scandium sesquisulfide in Fddd, nitrogen replacing sulfur (NS) | an ML model of the study of a defect (r²SCAN, against HSE06's band edges) (remark: further charges may be stable) | formation energy of the defect with the Fermi level at mid-gap, under growth conditions that favour it 1.65 eV
intermetallic UTaGa₆Fe₇ in Cmmm | ML-r2SCAN | bulk modulus B 127 GPa
Si0.625Ge0.375/Si0.9375Ge0.0625 on Si0.5625Ge0.4375(001) | ML-HSE06 + spin-orbit coupling (remark: this method failed a lab check) | VBO (Si₀.₆₂₅Ge₀.₃₇₅ relative to Si₀.₉₃₇₅Ge₀.₀₆₂₅) 0.16 eV
melt-quenched amorphous silicon sodium niobium zinc oxide (Na/(Si+Na+Nb+Zn) = 0.32, Nb/(Si+Na+Nb+Zn) = 0.13, Zn/(Si+Na+Nb+Zn) = 0.13) | ML-r²SCAN with HSE06's shift (remark: a learned potential made the glass; this method failed a lab check) | estimated optical band gap Eg from the Tauc plot 4.75 eV
intermetallic Au₇Na(0001) slab in R-3m | ML-r2SCAN | WF 4.06 eV
melt-quenched amorphous zirconium titanium yttrium oxide (Ti/(Zr+Ti+Y) = 0.24, Y/(Zr+Ti+Y) = 0.16) | ML-r²SCAN+rVV10 (remark: a learned potential made the glass) | mass density (ρ) 5.14 g/cm^3
R-3m Bi₂Se₃(0001) on a P-4m2 CdZnTe₂(001) [zincblende (100)] substrate, fit 2 | ML-r²SCAN+rVV10 (remark: this method failed a lab check) | interfacial work of separation 0.28 J/m²
In₀.₇₅Al₀.₂₅As₀.₇₅Sb₀.₂₅/Al₀.₀₆₂₅Ga₀.₉₃₇₅As₀.₃₁₂₅Sb₀.₆₈₇₅ on AlSb(110) | ML-HSE06 + spin-orbit coupling (remark: this method failed a lab check) | CBO (Al₀.₀₆₂₅Ga₀.₉₃₇₅As₀.₃₁₂₅Sb₀.₆₈₇₅ relative to In₀.₇₅Al₀.₂₅As₀.₇₅Sb₀.₂₅) 0.12 eV
amorphous Si76K15B9 oxide | ML-r²SCAN with HSE06's shift (remark: a learned potential made the glass; this method failed a lab check) | estimated optical band gap Eg from the Tauc plot 7.05 eV
a-Cu-Zr (19 at.% Zr, balance Cu) | ML-r2SCAN (remark: a learned potential made the glass) | mass density (ρ) 8.32 g/cm^3
tristrontium tungstate(010) slab in P2₁/c, from the bulk band edges | ML-HSE06 | IP 6.83 eV
ordered Mg₀.₁₂₅Zn₀.₈₇₅O in Cm, vanadium replacing magnesium | ML-HSE06 (remark: further charges may be stable) | (0/1+) thermodynamic transition level above the valence band edge 2.71 eV
TcCoAl2 in P4/mmm, (102) surface | ML-r2SCAN | surface formation energy 2.35 J/m²
3C-SiC(001)–CaAl₂ interface | ML-r2SCAN | interface energy per unit area 1.83 J/m²
sodium gold phosphide Na₂AuP in Cmcm | ML-r2SCAN | hole effective mass mp* 0.46 m_0
bilayer MnSnF4 | ML-r²SCAN+rVV10 (remark: this method failed a lab check) | work of adhesion 0.363 J/m²
In₀.₈₇₅Ga₀.₁₂₅P/Si on GaAs(001) | ML-HSE06 + spin-orbit coupling (remark: this method failed a lab check) | VBO (In₀.₈₇₅Ga₀.₁₂₅P relative to Si) -0.17 eV
amorphous Zr69Ti19N12 oxide | ML-r²SCAN with HSE06's shift (remark: a learned potential made the glass; this method failed a lab check) | estimated optical band gap Eg from the Tauc plot 4.14 eV
ordered Ta₀.₅Nb₀.₅ON(100) slab in P2₁ | ML-r2SCAN | IP 7.05 eV
Rb3Ba2AmO6 in C2/m | ML-r2SCAN | hole effective mass mp* 6.4 m_0
RbGe₆Te₈(100) slab in Immm | ML-r²SCAN+rVV10 | WF 4.57 eV
HfTa3Al3 in P-6 | ML-r²SCAN, quasi-harmonic to first order | αV/3 at 300 K (r2SCAN) 7.1 ppm/K
silver tantalum sulfide Ag₃TaS₄ in P-43m, interstitial sulfur (Sᵢ), in the growth regime where the defect forms most readily | ML-r²SCAN+rVV10 with HSE06 band edges (remark: further charges may be stable) | formation energy ΔEf with the Fermi level at the center of the bandgap 1.34 eV
Si₀.₅₆₂₅Ge₀.₄₃₇₅/MgS₀.₉₃₇₅Se₀.₀₆₂₅ on Si₀.₂₅Ge₀.₇₅(110) | ML-HSE06 + spin-orbit coupling (remark: this method failed a lab check) | VBO (Si₀.₅₆₂₅Ge₀.₄₃₇₅ relative to MgS₀.₉₃₇₅Se₀.₀₆₂₅) 2.43 eV